Predictions of a model fitted to DFT for possibly hypothetical materials

ML-r2SCAN shifted to the HSE06 gap predicts that C6H5O3PSn (Cc, no. 9) has a maximum theoretical PV efficiency for a 0.5-micrometer-thick absorber (direct absorption only) of 0 %.
ML-r2SCAN+U+rVV10 shifted to the HSE06 gap gives Cl12KNi3Rb3Sb (P-1, no. 2) a maximum theoretical PV efficiency for a 0.5-micrometer-thick absorber (direct absorption only) of 9 %.
ML-r2SCAN+U shifted to the HSE06 gap gives CsF6FeNaRb (F-43m, no. 216) a maximum theoretical PV efficiency for a 0.5-micrometer-thick absorber (direct absorption only) of 0 %.
ML-r2SCAN shifted to the HSE06 gap predicts that Nb4Co5Sb5 (I-4) has a maximum theoretical PV efficiency for a 0.5-micrometer-thick absorber (direct absorption only) of 21 %.
ML-r2SCAN+rVV10 shifted to the HSE06 gap predicts that Sb3Se6Y (P21/m, no. 11) has a maximum theoretical PV efficiency for a 0.5-micrometer-thick absorber (direct absorption only) of 24 %.
ML-r2SCAN+rVV10 shifted to the HSE06 gap predicts that As2OSr4 (Cmce, no. 64) has a maximum theoretical PV efficiency for a 0.5-micrometer-thick absorber (direct absorption only) of 23 %.
ML-r2SCAN+rVV10 shifted to the HSE06 gap predicts that C15H11BrO3S (P-1, no. 2) has a maximum theoretical PV efficiency for a 0.5-micrometer-thick absorber (direct absorption only) of 0 %.
ML-r2SCAN+rVV10 shifted to the HSE06 gap gives Br2F13Pb2Re2 (P-1, no. 2) a maximum theoretical PV efficiency for a 0.5-micrometer-thick absorber (direct absorption only) of 3 %.
ML-r2SCAN+U shifted to the HSE06 gap predicts that ICr(SeO3)2 (Pna21) has a maximum theoretical PV efficiency for a 0.5-micrometer-thick absorber (direct absorption only) of 1 %.
ML-r2SCAN shifted to the HSE06 gap gives AlClO (P-62m) a maximum theoretical PV efficiency for a 0.5-micrometer-thick absorber (direct absorption only) of 0 %.
ML-r2SCAN shifted to the HSE06 gap + spin-orbit coupling gives F6LiNa2Sc (Fm-3m, no. 225) a maximum theoretical PV efficiency for a 0.5-micrometer-thick absorber (direct absorption only) of 0 %.
ML-r2SCAN+rVV10 shifted to the HSE06 gap gives AsLiO4Zn (I-4, no. 82) a maximum theoretical PV efficiency for a 0.5-micrometer-thick absorber (direct absorption only) of 0 %.
ML-r2SCAN shifted to the HSE06 gap predicts that Co2Ra3S3 (R-3, no. 148) has a maximum theoretical PV efficiency for a 0.5-micrometer-thick absorber (direct absorption only) of 27 %.
ML-r2SCAN shifted to the HSE06 gap + spin-orbit coupling predicts that Bi3ClO14S5 (P21, no. 4) has a maximum theoretical PV efficiency for a 0.5-micrometer-thick absorber (direct absorption only) of 0 %.
ML-r2SCAN shifted to the HSE06 gap gives Ra3SrPt2O6 (P-3m1) a maximum theoretical PV efficiency for a 0.5-micrometer-thick absorber (direct absorption only) of 3 %.
ML-r2SCAN shifted to the HSE06 gap predicts that K5PuO6 (C2/m) has a maximum theoretical PV efficiency for a 0.5-micrometer-thick absorber (direct absorption only) of 1 %.
ML-r2SCAN+rVV10 shifted to the HSE06 gap predicts that Li3PSe4 (P-43m) has a maximum theoretical PV efficiency for a 0.5-micrometer-thick absorber (direct absorption only) of 2 %.
ML-r2SCAN shifted to the HSE06 gap gives AgFMgO4S (P-1, no. 2) a maximum theoretical PV efficiency for a 0.5-micrometer-thick absorber (direct absorption only) of 0 %.
ML-r2SCAN+rVV10 shifted to the HSE06 gap gives Br9Cr2Rb3 (P-3m1, no. 164) a maximum theoretical PV efficiency for a 0.5-micrometer-thick absorber (direct absorption only) of 5 %.
ML-r2SCAN shifted to the HSE06 gap predicts that LiO12P4Sc (C2/c, no. 15) has a maximum theoretical PV efficiency for a 0.5-micrometer-thick absorber (direct absorption only) of 0 %.
ML-r2SCAN+U shifted to the HSE06 gap gives Ge3MoO6 (P-31c, no. 163) a maximum theoretical PV efficiency for a 0.5-micrometer-thick absorber (direct absorption only) of 9 %.
ML-r2SCAN+U shifted to the HSE06 gap predicts that Ni2O6SnTi (R3, no. 146) has a maximum theoretical PV efficiency for a 0.5-micrometer-thick absorber (direct absorption only) of 0 %.
ML-r2SCAN shifted to the HSE06 gap predicts that B2H2In2Li2O18P4 (P-1, no. 2) has a maximum theoretical PV efficiency for a 0.5-micrometer-thick absorber (direct absorption only) of 0 %.
ML-r2SCAN shifted to the HSE06 gap predicts that Ti3ZnCd2B6O18 (R-3) has a maximum theoretical PV efficiency for a 0.5-micrometer-thick absorber (direct absorption only) of 0 %.
ML-r2SCAN shifted to the HSE06 gap gives F6Fr2LiSc (Fm-3m, no. 225) a maximum theoretical PV efficiency for a 0.5-micrometer-thick absorber (direct absorption only) of 0 %.
ML-r2SCAN+rVV10 shifted to the HSE06 gap gives Gd8H8N4O2 (P-1, no. 2) a maximum theoretical PV efficiency for a 0.5-micrometer-thick absorber (direct absorption only) of 5 %.
ML-r2SCAN+U+rVV10 shifted to the HSE06 gap gives Fe5As2P2H14N4O5 (P-1) a maximum theoretical PV efficiency for a 0.5-micrometer-thick absorber (direct absorption only) of 8 %.
ML-r2SCAN+U shifted to the HSE06 gap gives Ac2MnNiO6 (C2/m, no. 12) a maximum theoretical PV efficiency for a 0.5-micrometer-thick absorber (direct absorption only) of 2 %.
ML-r2SCAN shifted to the HSE06 gap gives Ba8Hf7PtO24 (Pc) a maximum theoretical PV efficiency for a 0.5-micrometer-thick absorber (direct absorption only) of 0 %.
ML-r2SCAN shifted to the HSE06 gap + spin-orbit coupling predicts that CdBr2 (P3m1) has a maximum theoretical PV efficiency for a 0.5-micrometer-thick absorber (direct absorption only) of 0 %.
ML-r2SCAN+U+rVV10 shifted to the HSE06 gap predicts that Al2H6Mn (P-3m1, no. 164) has a maximum theoretical PV efficiency for a 0.5-micrometer-thick absorber (direct absorption only) of 7 %.
ML-r2SCAN+U+rVV10 shifted to the HSE06 gap predicts that Tl3MnCl5 (I4/mcm) has a maximum theoretical PV efficiency for a 0.5-micrometer-thick absorber (direct absorption only) of 0 %.